Estimated by a model fitted to DFT

- monoclinic HfO2 in P21/c, #14, S-Fe pair (S_O–Fe_Hf): ML-predicted HSE06 E_bind (Fe_Hf′ + S_O•• ⇌ (Fe_Hf-S_O)•, positive means attraction) 1.58 eV